# Approximate values from a learned model for known or invented materials

1. monoclinic Cr(AsF3)2(AsF6)2 (P2_1/c): ML-r²SCAN+U+rVV10 and HSE06 low-frequency dielectric constant 4.98
2. tetragonal Zn2OS (I-42d): ML-r2SCAN meta-GGA low-frequency dielectric constant 9.7
3. monoclinic Na2MgTiS4 (C2): ML-r²SCAN+rVV10 low-frequency dielectric constant 15.5
4. triclinic lutetium pyrosilicate (P-1): ML-r²SCAN and HSE06 low-frequency dielectric constant 11.2
5. Tl2SiSn2Se9 (P-3): ML-r²SCAN and r²SCAN+rVV10 low-frequency dielectric constant 18.1
6. monoclinic Sr2Si2As3Co (C2): ML-r²SCANh low-frequency dielectric constant 19.7
7. rhombohedral La3ErN4 (R-3m): ML-r2SCAN meta-GGA low-frequency dielectric constant 151
8. LiCrGeO4 (P4322): ML-r²SCAN, with HSE06's ε∞ low-frequency dielectric constant 8.8